Estimates, from a fitted model

# ML-estimated coefficient of thermal expansion [ppm/K]; ML-estimated Debye temperature θ_D [K]; ML-estimated ΔH_f [eV/atom]
NaZr3S4, 13.0 349 -1.78
Ni0.7Zn0.3O (Fm-3m, #225), 11.6 552 -1.41
As13O2, 14.6 219 -0.20
Zr4GeSi3 (P2_1/m, #11), 9.3 484 -0.97
LaCr0.54Mg0.46O3, 10.3 463 -3.23
ZnGd2O4, 9.1 367 -3.21
PtTi2, 10.6 341 -0.71
MnCoSiO4, 9.5 538 -2.34
SnZr3O8, 6.2 527 -3.34
vanadium digermanide (I4/mmm, #139), 13.0 496 -0.16
Ge0.8Sn0.2, 6.2 309 0.02
Dy2Ba2PHO7, 12.0 340 -3.20
Ca5Pb3, 19.3 208 -0.61
MgGeC2, 8.5 465 0.23
TlTe0.01Se0.99, 16.9 127 -0.30
Pd4La3, 14.0 175 -0.89
MnNaCsGe4O10 (P-1, #2), 10.5 333 -2.04
Sr3N2, 15.6 292 -0.70
As2PtO6, 6.9 482 -1.17
SeGe3O9, 9.6 410 -1.49
Mg3.49Y0.01Sb1.56Bi0.44, 21.6 217 -0.45
Ba0.4Mg0.6, 19.9 200 -0.10
Co0.76Mn0.24, 10.7 456 -0.10
Ba3SnN0.8C0.2, 15.8 161 -0.71
HfMgP2, 9.8 392 -1.13
PbHf2Gd2O8, 7.6 385 -3.39
Nd2CdO4, 9.8 344 -3.01
Na2Mn6O13, 12.4 459 -1.95
RbTbMo2O8, 14.2 275 -2.52
CsO5PTi, 9.3 450 -2.86
RbPrTa2O7 (P4/mmm), 10.2 361 -3.17
Co4GeC4, 9.3 531 0.13